Machine-learning estimates, not calculations

compound  symmetry  case  functional  pair binding energy ((Mg_Hf–Na_i)^+ formed from Mg_Hf^0 + Na_i^+, positive if bound) [eV]
o-HfO2  Pca21, orthorhombic  Na_i–Mg_Hf center  ML-estimated HSE06  0.65